Values estimated by a neural network for possibly hypothetical materials.

We ran ML-DFT-r2SCAN on Sr₂CaTi₄SnO₁₂ (space group Imm2, No. 44) and found that its predicted energy gap is 1.78 eV.
When a BaZr₀.₇₅Ti₀.₂₅O₃/potassium tantalate heterostructure (substrate: BaTiO₃(001)) is calculated with an ML model of a dielectric-dependent hybrid + spin-orbit coupling (remark: this method failed a lab check), the VBO (BaZr₀.₇₅Ti₀.₂₅O₃ relative to KTaO₃) is -0.06 eV.